Surrogate-model predictions for possibly hypothetical materials

| compound | space group | case | method | remark | result |
|---|---|---|---|---|---|
| Zr-terminated 211 MAX-type Zr2SnC (0001) covered by Au (001) | - | - | ML-r2SCAN+rVV10 | this method failed a lab check | work of separation W_sep 4.33 J/m^2 |
| In2Be | P6/mmm | In vacancy (Va_In) diffusion, path: the easiest | ML-r2SCAN on a learned potential's paths | - | migration energy ΔEm 0.36 eV |
| Li12BeCdSe8 | P-42m | - | ML-r²SCAN | - | elastic shear modulus 25.9 GPa |
| BaMgPtAg | R3m | - | ML-r²SCAN | - | formation energy -0.54 eV atom⁻¹ |
| Cu3Be on an a-ZrO2 substrate | - | - | ML-r²SCAN | a learned potential made the glass | work of adhesion Wad for rigid separation 1.90 J/m^2 |
| NbTiKO5 | I4/m | - | ML-r²SCAN | - | electronic contribution to the dielectric constant 4.25 |
| sodium bismuth fluoride | P4/mmm | - | ML-r²SCAN | - | effective mass of electrons 0.62 mₑ |
| Hg0.375Cd0.125Mg0.5Te–Zn0.125Cd0.875Se0.25Te0.75 heterointerface on a (110) CdTe substrate | - | - | ML-HSE06 + SOC | this method failed a lab check | conduction band step from the first layer to the second layer -0.24 eV |
| Ni8Te | Fm-3m | - | ML-PBEsol | - | electron-phonon resistivity at 300 K 17.4 micro-ohm cm |
| Ge–AlxGa1−xAs (x = 0.125) heterointerface on a (001) Si substrate | - | - | ML-HSE06 + SOC | this method failed a lab check | conduction band step from the first layer to the second layer 0.00 eV |
| P4/mmm NbIr (101) on F-43m GaP (110) | - | - | ML-r2SCAN+rVV10 with HSE06 band edges | this method failed a lab check | electron Schottky barrier 1.07 eV |
| Sn23Hg4 | I-43m | - | ML-HSE06 | - | predicted bandgap energy 0.46 eV |